Estimates from a network trained on simulations for real and hypothetical materials:

ML-r²SCAN+rVV10 with HSE06 band edges run on Fe(110) on a trigonal boria-structured B₂O₃(011̄1) substrate finished: Schottky barrier height for electrons = 3.29 eV
ML-r²SCAN+rVV10 with HSE06 band edges run on Ni(001) on SrO-ended SrTiO3(001) (cubic perovskite structure) finished: Schottky barrier height for electrons = 0.80 eV
ML-r²SCAN+rVV10 with HSE06 band edges run on Be(0001) on Ti-ended CaTiO3(010) (orthorhombic perovskite structure) finished: Schottky barrier height for electrons = 0.52 eV
ML-r²SCAN+rVV10 with HSE06 band edges run on CuAu(101) on a Ga₂O₃(011̄2) (corundum type) substrate finished: Schottky barrier height for electrons = 1.52 eV
ML-r²SCAN+rVV10 with HSE06 band edges run on TiAl(101) on a monoclinic tungsten trioxide-structured WO₃(1̄01) substrate finished: Schottky barrier height for electrons = -0.13 eV
ML-r²SCAN+rVV10 with HSE06 band edges run on Ir(111) on a BN(0001) (layered boron nitride type) substrate finished: Schottky barrier height for electrons = 3.99 eV
ML-r²SCAN+rVV10 with HSE06 band edges run on Pb(001) on a fluorite-structured ThO₂(110) substrate finished: Schottky barrier height for electrons = 3.17 eV
ML-r²SCAN+rVV10 with HSE06 band edges run on TiAl(101) on a GeO₂(110) (rutile type) substrate finished: Schottky barrier height for electrons = 0.48 eV
ML-r²SCAN+rVV10 with HSE06 band edges run on Pt(001) on a M′-fergusonite-structured YTaO₄(010) substrate finished: Schottky barrier height for electrons = 1.87 eV
ML-r²SCAN+rVV10 with HSE06 band edges run on Rh(001) on a lithiophosphate-structured Li₃PO₄(110) substrate finished: Schottky barrier height for electrons = 4.75 eV
ML-r²SCAN+rVV10 with HSE06 band edges run on Ta(110) on an orthorhombic perovskite-structured CaTiO₃(100) substrate finished: Schottky barrier height for electrons = 0.01 eV
ML-r²SCAN+rVV10 with HSE06 band edges run on Tl(0001) on a bixbyite-structured Y₂O₃(110) substrate finished: Schottky barrier height for electrons = 2.30 eV
ML-r²SCAN+rVV10 with HSE06 band edges run on Bi(0001) on a thortveitite-structured Sc₂Si₂O₇(110) substrate finished: Schottky barrier height for electrons = 2.08 eV
ML-r²SCAN+rVV10 with HSE06 band edges run on Pt₃Sn(111) on a trigonal boria-structured B₂O₃(011̄1) substrate finished: Schottky barrier height for electrons = 3.78 eV
ML-r²SCAN+rVV10 with HSE06 band edges run on Cu₃Au(111) on a SiO₂(0001) (quartz type) substrate finished: Schottky barrier height for electrons = 2.74 eV
ML-r²SCAN+rVV10 with HSE06 band edges run on Rh(111) on an orthorhombic perovskite-structured CaTiO₃(100) substrate finished: Schottky barrier height for electrons = 0.44 eV
ML-r²SCAN+rVV10 with HSE06 band edges run on Ir(001) on a zinc blende-structured BAs(110) substrate finished: Schottky barrier height for electrons = 1.56 eV
ML-r²SCAN+rVV10 with HSE06 band edges run on Zn(0001) on CaWO4(001) (scheelite structure) finished: Schottky barrier height for electrons = 1.05 eV
ML-r²SCAN+rVV10 with HSE06 band edges run on W(110) on SnO2(100) (rutile structure) finished: Schottky barrier height for electrons = -0.46 eV
ML-r²SCAN+rVV10 with HSE06 band edges run on Co(0001) on BaO-ended BaSnO3(001) (cubic perovskite structure) finished: Schottky barrier height for electrons = -0.41 eV
ML-r²SCAN+rVV10 with HSE06 band edges run on Tl(0001) on a Zr-terminated orthorhombic perovskite-structured CaZrO₃(010) substrate finished: Schottky barrier height for electrons = 1.99 eV
ML-r²SCAN+rVV10 with HSE06 band edges run on Pt(111) on a rhombohedral perovskite-structured LaAlO₃(101̄4) substrate finished: Schottky barrier height for electrons = 2.38 eV
ML-r²SCAN+rVV10 with HSE06 band edges run on Ru(0001) on a spinel-structured MgGa₂O₄(001) substrate finished: Schottky barrier height for electrons = 1.62 eV
ML-r²SCAN+rVV10 with HSE06 band edges run on Cr(110) on a BaO-terminated cubic perovskite-structured BaTiO₃(001) substrate finished: Schottky barrier height for electrons = 0.37 eV
ML-r²SCAN+rVV10 with HSE06 band edges run on Ag(001) on a BN(0001) (layered boron nitride type) substrate finished: Schottky barrier height for electrons = 2.68 eV
ML-r²SCAN+rVV10 with HSE06 band edges run on Pb(111) on a γ-LiAlO2-structured LiAlO₂(100) substrate finished: Schottky barrier height for electrons = 2.32 eV
ML-r²SCAN+rVV10 with HSE06 band edges run on Bi(0001) on ZnAl2O4(001) (spinel structure) finished: Schottky barrier height for electrons = 2.68 eV
ML-r²SCAN+rVV10 with HSE06 band edges run on Au(001) on a β-NaFeO2-structured LiGaO₂(100) substrate finished: Schottky barrier height for electrons = 2.34 eV
ML-r²SCAN+rVV10 with HSE06 band edges run on Ce(001) on a thortveitite-structured Sc₂Si₂O₇(110) substrate finished: Schottky barrier height for electrons = 1.22 eV
ML-r²SCAN+rVV10 with HSE06 band edges run on Tl(0001) on a rhombohedral oxyfluoride-structured YOF(0001) substrate finished: Schottky barrier height for electrons = 2.44 eV
ML-r²SCAN+rVV10 with HSE06 band edges run on Rh(111) on an antifluorite-structured Na₂O(110) substrate finished: Schottky barrier height for electrons = 1.14 eV
ML-r²SCAN+rVV10 with HSE06 band edges run on Pd(111) on a TiO₂(001) (brookite type) substrate finished: Schottky barrier height for electrons = 1.07 eV